At the ML-r2SCAN+rVV10 level, K4La3YS8 in R-3m, rhombohedral shows an effective mass (holes) of 1.45 mₑ.
According to ML-r2SCAN+U, Mn3Cr3Sn2O16 in C2/c, monoclinic has an effective mass (holes) of 4.5 mₑ.
At the ML-DFT-r2SCAN level, Ca7Si2O8(OH)6 in P63, hexagonal shows an effective mass (holes) of 12.0 mₑ.
According to ML-DFT-r2SCAN, LiSr2(GeN2)Br3 in Fd-3m, cubic has an effective mass (holes) of 4.8 mₑ.
According to ML-r2SCAN+U, PaBe2Co2PO10 in P-1, triclinic has an effective mass (holes) of 5.0 mₑ.
According to ML-DFT-r2SCAN, CuMoO4 in C2/c, monoclinic has an effective mass (holes) of 5.3 mₑ.
According to ML-r2SCAN+U, MgNiPuO6 in C2/c, monoclinic has an effective mass (holes) of 6.0 mₑ.
At the ML-r2SCAN+U level, Fr2VCl5F in I4mm shows an effective mass (holes) of 11.9 mₑ.
At the ML-r2SCAN+U level, MgGe(BO3)2 in R-3, rhombohedral shows an effective mass (holes) of 3.01 mₑ.
At the ML-r2SCAN+rVV10 level, CsAsP2Se7 in C2 shows an effective mass (holes) of 1.67 mₑ.
According to ML-r2SCAN+U, CaMo2O4 in I41/amd, tetragonal has an effective mass (holes) of 4.4 mₑ.
According to ML-r2SCAN+rVV10, YMnInSe3 in Cmcm, orthorhombic has an effective mass (holes) of 0.88 mₑ.
According to ML-DFT-r2SCAN, RuSi64 in P-43m, cubic has an effective mass (holes) of 0.53 mₑ.
According to ML-r2SCAN+rVV10, Tl2PdBrI3 in Amm2 has an effective mass (holes) of 0.57 mₑ.
According to ML-r2SCAN+U, CoVO4 in Imma has an effective mass (holes) of 3.01 mₑ.
At the ML-r2SCAN+rVV10 level, LuMnSe2Cl in I-4, tetragonal shows an effective mass (holes) of 2.09 mₑ.
At the ML-r2SCAN+U level, K2MnNiF6 in C2, monoclinic shows an effective mass (holes) of 9.8 mₑ.
At the ML-r2SCAN, averaged at 300 K, over all directions level, CaZnCdAsP in P-3m1, trigonal shows a mean hole effective mass m_h* of 0.40 mₑ.
According to ML-r2SCAN+rVV10, C17H19ON2Se in Pc, monoclinic has an effective mass (holes) of 7.8 mₑ.
At the ML-r2SCAN+U level, LiGa4I10 in P1, triclinic shows an effective mass (holes) of 4.4 mₑ.
According to ML-r2SCAN+rVV10, Mg2Cd2Te3S in C2, monoclinic has an effective mass (holes) of 0.77 mₑ.
At the ML-DFT-r2SCAN level, AgLu(SO4)2 in P21, monoclinic shows an effective mass (holes) of 8.4 mₑ.
According to ML-r2SCAN+rVV10, Li2Ga2Se3S in C2, monoclinic has an effective mass (holes) of 0.77 mₑ.
According to ML-r2SCAN+rVV10, C21H21NO in P1, triclinic has an effective mass (holes) of 10.9 mₑ.
According to ML-r2SCAN+rVV10, Cu2Al2Te3S in C2, monoclinic has an effective mass (holes) of 0.58 mₑ.
At the ML-r2SCAN+rVV10 level, Rb2KOCl in P4/mmm, tetragonal shows an effective mass (holes) of 1.32 mₑ.
At the ML-DFT-r2SCAN level, NdTiNbO6 in P-31c shows an effective mass (holes) of 2.50 mₑ.
At the ML-r2SCAN+U level, RbTiF5 in P1, triclinic shows an effective mass (holes) of 20.3 mₑ.
At the ML-DFT-r2SCAN level, CaYAl3O7 in P21, monoclinic shows an effective mass (holes) of 6.1 mₑ.
According to ML-DFT-r2SCAN, Sr6YRh(BO3)6 in R-3, rhombohedral has an effective mass (holes) of 20.8 mₑ.
At the ML-DFT-r2SCAN level, RaGe4O9 in Cmmm shows an effective mass (holes) of 3.16 mₑ.
At the ML-r2SCAN+rVV10 level, Fr2RuBr2I4 in I4/mmm, tetragonal shows an effective mass (holes) of 1.87 mₑ.